Machine-learning estimates, not calculations

| Compound | Theory | Ideal work of separation [J/m^2] |
|---|---|---|
| HoRh (110) grown on TaNi$_{2}$ (112) | estimated r²SCAN+rVV10 | 3.48 |